Surrogate-model predictions

ML-DFT-HSE06 run on zircon-type hafnium orthosilicate, (Mo_Si + As_Hf) complex finished: pairing energy (isolated defects minus complex) for neutral defects = 1.67 eV
surrogate DFT-HSE06 run on rutile stannic oxide (P4₂/mnm), (Cl_O + B_Sn) complex finished: pairing energy (isolated defects minus complex) for B_Sn⁰ + Cl_O⁺ ⇌ (B_Sn–Cl_O)⁺ = 1.57 eV
ML-DFT-HSE06 run on ZrO2 (P42/nmc), Na migration by the interstitial mechanism, tetragonal, charge +1 finished: migration barrier = 2.11 eV
estimated DFT-HSE06 run on monoclinic hafnia, (Ca_Hf + Ag_Hf) complex finished: pairing energy (isolated defects minus complex) for neutral defects = 0.95 eV
ML-predicted DFT-HSE06 run on ZrSiO₄ (zirconium orthosilicate) (I4₁/amd), (Ni_Zr + Hf_Zr) complex (remark: shallow levels aren't counted) finished: trap level E_t − E_v (+/0) = 0.3 eV
ML-DFT-HSE06 run on A-type lanthana, (In_La + Ga_La) complex (remark: shallow levels aren't counted) finished: trap level E_t − E_v (2-/4-) = 4.79 eV
ML-estimated DFT-r2SCAN run on rhombohedral LAO, Ge hopping between interstitial positions, q=+2 finished: migration barrier = 1.46 eV
estimated DFT-HSE06 run on ZnO (zinc(II) oxide), (Fe_Zn + Cl_O) complex (remark: shallow levels aren't counted) finished: trap level E_t − E_v (2+/+) = 1.01 eV
estimated DFT-HSE06 run on theta-aluminum oxide, (Cuᵢ + C_O) complex (remark: shallow levels aren't counted) finished: trap level E_t − E_v (4+/2+) = 1.2 eV
ML-estimated DFT-r2SCAN run on YF3 (Pnma), I migration by the vacancy mechanism, orthorhombic, on F's site, paired with a vacancy of F, charge -1 finished: migration barrier = 2.14 eV
surrogate DFT-HSE06 run on alpha-quartz SiO2 (P3221), P on O's site next to interstitial Cu (remark: shallow levels aren't counted) finished: trap level E_t − E_v (3+/2+) = 0.73 eV
ML-predicted DFT-HSE06 run on GaN (gallium(III) nitride), (Cuᵢ + As_Ga) complex finished: pairing energy (isolated defects minus complex) for As_Ga²⁺ + Cuᵢ⁺ ⇌ (As_Ga–Cuᵢ)³⁺ = -0.82 eV
ML-estimated DFT-HSE06 run on sinoite (disilicon dinitride oxide), (Ca_Si + B_Si) complex finished: pairing energy (isolated defects minus complex) for B_Si⁰ + Ca_Si⁺ ⇌ (B_Si–Ca_Si)⁺ = 1.65 eV
ML-predicted DFT-HSE06 run on wurtzite AlN (P63mc), Ti on Al's site next to interstitial H (remark: shallow levels aren't counted) finished: trap level E_t − E_v (-/2-) = 5.57 eV
surrogate DFT-r2SCAN run on diamond-cubic carbon, Fe hopping between interstitial positions, q=0 finished: migration barrier = 1.97 eV
surrogate DFT-r2SCAN run on SiC (F-43m), O migration by the vacancy mechanism, 3C, on Si's site, paired with a vacancy of Si, charge -2 finished: migration barrier = 5.92 eV
ML-DFT-HSE06 run on zinc-blende GaAs (F-43m), C on As's site next to Mg on Ga's site finished: pairing energy (isolated defects minus complex) for C_As⁻ + Mg_Ga⁻ ⇌ (C_As–Mg_Ga)²⁻ = -0.15 eV
estimated DFT-HSE06 run on ZnSe (zinc(II) selenide), (Crᵢ + Si_Zn) complex finished: pairing energy (isolated defects minus complex) for neutral defects = 0.8 eV
estimated DFT-HSE06 run on ordered Hf₀.₅Zr₀.₅O₂ (Pc), (K_Zr + B_Zr) complex, an ordered alloy (remark: shallow levels aren't counted) finished: trap level E_t − E_v (0/-) = 1.27 eV
ML-DFT-HSE06 run on anatase (titania), (Ca_Ti + As_O) complex finished: pairing energy (isolated defects minus complex) for Fermi level at the conduction band minimum = -0.31 eV
estimated DFT-r2SCAN run on AlAs (aluminum arsenide), Sb hopping between interstitial positions, q=+1 finished: migration barrier = 0.99 eV
ML-DFT-HSE06 run on bixbyite In2O3 (Ia-3), Be on In's site next to interstitial K finished: pairing energy (isolated defects minus complex) for neutral defects = 2.43 eV
ML-predicted DFT-HSE06 run on zinc-blende GaP (F-43m), Sc on Ga's site next to interstitial vanadium (V, which isn't a vacancy) finished: pairing energy (isolated defects minus complex) for Sc_Ga⁰ + vanadiumᵢ⁰ ⇌ (Sc_Ga–vanadiumᵢ)⁰ = 0.34 eV
surrogate DFT-HSE06 run on zincblende zinc sulphide (F4̄3m), (Cᵢ + Zn_S) complex finished: pairing energy (isolated defects minus complex) for Zn_S⁰ + Cᵢ⁰ ⇌ (Zn_S–Cᵢ)⁰ = 2.52 eV